Surrogate-model predictions

When TiAl(101)/Sr-terminated SrSnO3(010) is calculated with ML-r2SCAN+rVV10 (remark: this method failed a lab check: a work of adhesion's change between two substrates), the work of separation is 1.3 J/m².
When α-Al(111) deposited on trigonal SiO2(10-11) is calculated with ML-r2SCAN+rVV10 (remark: this method failed a lab check: work of separation), the work of separation is 2.1 J/m².
When CrB-type NiB(110) deposited on cubic RbGeI3(110) is calculated with ML-r2SCAN+rVV10 (remark: this method failed a lab check: work of separation), the work of separation is 1.2 J/m².
When Pm-3m BaMoO3(111) on P312 SrGeTeO6(0001) is calculated with ML-r2SCAN+rVV10 (remark: this method failed a lab check: work of separation), the work of separation is 1.5 J/m².
We ran ML-r2SCAN+rVV10 on hexagonal Ta2GaC(0001) deposited on cubic ZrRu(100) and found that its work of separation is 5.4 J/m².
We ran ML-r2SCAN+rVV10 on δ-Ni2Si(100) deposited on tetragonal NbP(001) and found that its work of separation is 4.5 J/m².
We ran ML-r2SCAN+rVV10 on CsCl-type HoHg(110) deposited on cubic BN(110) (remark: this method failed a lab check: work of separation) and found that its work of separation is 1.8 J/m².
We ran ML-r2SCAN+rVV10 on cubic ZrOS(100) deposited on delafossite CuCrO2(1-102) and found that its work of separation is 1.5 J/m².
When monoclinic XeF4(10-2) deposited on cubic CsPbCl3(100) is calculated with ML-r2SCAN+rVV10, the work of separation is 0.5 J/m².
When orthorhombic Cr3C2(001) deposited on hexagonal PdTe(10-10) is calculated with ML-r2SCAN+rVV10, the work of separation is 2.3 J/m².
When tetragonal Zr5Te4(110) deposited on orthorhombic KO(110) is calculated with ML-r2SCAN+rVV10 (remark: this method failed a lab check: work of separation), the work of separation is 0.7 J/m².
When fcc Pd(110) deposited on orthorhombic ScSi(010) is calculated with ML-r2SCAN+rVV10, the work of separation is 4.8 J/m².
We ran ML-r2SCAN+rVV10 on Al(001) on HfSi(210) (FeB structure) (remark: this method has passed no lab check, and failed one on pairs that react) and found that its work of separation is 2.3 J/m².
We ran ML-r2SCAN+rVV10 on α-Ta(110) deposited on tetragonal BiOCl(001) (remark: this method failed a lab check: work of separation) and found that its work of separation is 0.8 J/m².
We ran ML-r2SCAN+rVV10 on CuPd(110)/NiSi2(110) (remark: this method has passed no lab check, and failed one on pairs that react) and found that its work of separation is 3.7 J/m².
When B2 TbMg(110) deposited on cubic NbC(100) is calculated with ML-r2SCAN+rVV10, the work of separation is 2.3 J/m².